Estimated by a model fitted to DFT

compound, functional, remark, work of separation [J/m²]
P63/mmc LaSeF(10-10) on I-42d MgGeAs2(001), ML-predicted r²SCAN+rVV10, -, 0.8
Fd-3m Fe3O4(111) on Pbam Ca2SnO4(010), ML-predicted r²SCAN+rVV10, this method failed a lab check: work of separation, 1.9
Ga (010) bonded to LiTaO3 (10−10), ML-predicted r²SCAN+rVV10, this method failed a lab check: a work of adhesion's change between two substrates, 0.7
orthorhombic NbB (001) covered by cubic Cu3Au (111), ML-predicted r²SCAN+rVV10, -, 3.5